Estimated by a model fitted to DFT

Q: What does ML-predicted r²SCAN give for interstitial I diffusion in monoclinic HfO2 (singly negative)?
A: The migration barrier is 1.91 eV.

Q: What does estimated HSE06 give for a defect pair of a N dopant on an O site and a Fe dopant on an Al site in corundum (Al2O3)?
A: The pair binding energy for Fe_Al^- + N_O^- -> (Fe_Al-N_O)^2- (positive = bound) is -0.51 eV.

Task: estimate the ML-estimated HSE06 result for a defect pair of a Mn dopant on a Ga site and a Ba dopant on a Ga site in monoclinic Ga2O3 (remark: shallow levels aren't counted).
Answer: (+/0) level relative to the valence band maximum 1.17 eV

Q: What does ML-estimated HSE06 give for F on Si's site next to S on Si's site in zinc-blende SiGe [F-43m] (an ordered alloy)?
A: The pair binding energy for F_Si^+ + S_Si^+ -> (F_Si-S_Si)^2+ (positive = bound) is 0.81 eV.

Task: estimate the ML-predicted r²SCAN result for interstitial Cd diffusion in β-Si3N4 (net charge 0).
Answer: migration barrier 0.11 eV

Q: What does ML-HSE06 give for a defect pair of an interstitial Fe atom and a Mg dopant on an Al site in wurtzite AlN (remark: shallow levels aren't counted)?
A: The (+/0) level relative to the valence band maximum is 1.83 eV.

Task: estimate the ML-predicted HSE06 result for a defect pair of a Na dopant on a Ge site and a Ga dopant on a Ge site in argutite (GeO2) (remark: shallow levels aren't counted).
Answer: (2−/3−) level relative to the valence band maximum 1.85 eV

Task: estimate the surrogate r²SCAN result for interstitial Fe diffusion in 4H-SiC (triply positive).
Answer: migration barrier 2.78 eV

Task: estimate the ML-predicted HSE06 result for Cl on C's site next to interstitial Cu in C [Fd-3m] (remark: shallow levels aren't counted).
Answer: (+/0) level relative to the valence band maximum 3.06 eV

Task: estimate the ML-HSE06 result for a defect pair of an interstitial Cr atom and Mg on a lattice site in diamond cubic Si [Fd-3m].
Answer: pair binding energy for Mg_Si^2- + Cr_i^+ -> (Mg_Si-Cr_i)^- (positive = bound) 1.28 eV

Task: estimate the ML-estimated HSE06 result for a defect pair of a Ti dopant on a Mg site and a Fe dopant on a Mg site in periclase (MgO).
Answer: pair binding energy for Fe_Mg^+ + Ti_Mg^+ -> (Fe_Mg-Ti_Mg)^2+ (positive = bound) -0.13 eV

Q: What does surrogate HSE06 give for a defect pair of a W dopant on an In site and a B dopant on an In site in monoclinic InGaZnO4 [P2/m] (ordered mixed crystal) (remark: shallow levels aren't counted)?
A: The (2+/+) level's depth below the conduction band minimum is 0.23 eV.

Task: estimate the ML-estimated r²SCAN result for interstitial Cr diffusion in wurtzite BeO (triply positive).
Answer: migration barrier 1.98 eV

Task: estimate the estimated HSE06 result for diffusion of the Si_Ge-V_Ge complex in diamond-cubic Ge (doubly negative).
Answer: migration barrier 1.35 eV

Task: estimate the surrogate HSE06 result for a defect pair of an interstitial Fe atom and an Al dopant on a Ga site in hexagonal GaN (remark: shallow levels aren't counted).
Answer: (2+/+) level relative to the valence band maximum 0.9 eV

Task: estimate the ML-predicted HSE06 result for a defect pair of a P dopant on a Si site and a Mn dopant on a Si site in hafnon (HfSiO4).
Answer: pair binding energy for Mn_Si^- + P_Si^+ -> (Mn_Si-P_Si)^0 (positive = bound) 0.42 eV

Q: What does estimated HSE06 give for a defect pair of a Sc dopant on a Ca site and a Cd dopant on a Ca site in α-CaF2?
A: The pair binding energy for Cd_Ca^2- + Sc_Ca^- -> (Cd_Ca-Sc_Ca)^3- (positive = bound) is -0.28 eV.

Q: What does ML-predicted HSE06 give for a defect pair of an interstitial Cl atom and a Sb dopant on a Si site in sinoite (Si2N2O)?
A: The pair binding energy for Sb_Si^+ + Cl_i^- -> (Sb_Si-Cl_i)^0 (positive = bound) is 1.78 eV.

Q: What does ML-HSE06 give for C on S's site next to In on W's site in 2H-WS2 [P63/mmc]?
A: The pair binding energy for n-type limit, EF = Ec (positive = bound) is -0.79 eV.

Task: estimate the surrogate HSE06 result for a defect pair of a Sr dopant on a Hf site and a P dopant on a Zr site in monoclinic HfZrO4 [Pc] (ordered mixed crystal).
Answer: pair binding energy for n-type limit, EF = Ec (positive = bound) -0.32 eV

Q: What does ML-estimated r²SCAN give for Ba migration by the vacancy mechanism in YOF [R-3m] (rhombohedral, on Y's site, paired with a vacancy of Y, charge -4)?
A: The migration barrier is 3.05 eV.

Q: What does ML-predicted HSE06 give for F on P's site next to Se on P's site in zinc-blende GaP [F-43m] (remark: shallow levels aren't counted)?
A: The (3+/+) level relative to the valence band maximum is 0.55 eV.

Q: What does surrogate HSE06 give for a defect pair of a Hf dopant on a Ga site and a Be dopant on a Ga site in zinc-blende GaAs?
A: The pair binding energy for neutral pair from neutral constituents (positive = bound) is 1.67 eV.

Task: estimate the ML-predicted HSE06 result for a defect pair of an interstitial H atom and a K dopant on a Ti site in rutile (TiO2).
Answer: pair binding energy for K_Ti^+ + H_i^+ -> (K_Ti-H_i)^2+ (positive = bound) 0.21 eV

Task: estimate the estimated HSE06 result for a defect pair of a Hf dopant on a B site and a Ge dopant on a B site in h-BN.
Answer: pair binding energy for neutral pair from neutral constituents (positive = bound) 2.25 eV

Q: What does ML-estimated HSE06 give for a defect pair of an interstitial vanadium atom and a P dopant on a Si site in quartz (SiO2) [P3221]?
A: The pair binding energy for neutral pair from neutral constituents (positive = bound) is 2.54 eV.

Task: estimate the ML-estimated HSE06 result for Te on Sb's site next to interstitial Cl in zinc-blende GaSb [F-43m] (remark: shallow levels aren't counted).
Answer: (2+/0) level's depth below the conduction band minimum 0.63 eV

Task: estimate the ML-predicted HSE06 result for a defect pair of a Li dopant on a La site and a Be dopant on a La site in hexagonal La2O3 [P-3m1] (remark: shallow levels aren't counted).
Answer: (3−/4−) level relative to the valence band maximum 5.26 eV

Task: estimate the ML-predicted HSE06 result for S on O's site next to Ti on Zn's site in wurtzite ZnO [P63mc] (remark: shallow levels aren't counted).
Answer: (2+/+) level relative to the valence band maximum 2.19 eV

Task: estimate the estimated HSE06 result for Ta on Zr's site next to Ti on Zr's site in monoclinic ZrO2 [P21/c].
Answer: pair binding energy for neutral pair from neutral constituents (positive = bound) 1.14 eV

Task: estimate the surrogate HSE06 result for diffusion of the Na_In-V_In complex in zinc-blende InP (net charge -5).
Answer: migration barrier 1.77 eV

Task: estimate the surrogate HSE06 result for Ga on As's site next to N on As's site in CuAu-I ordered InGaAs2 [P-4m2] (an ordered alloy).
Answer: pair binding energy for Ga_As^- + N_As^0 -> (Ga_As-N_As)^- (positive = bound) 0.26 eV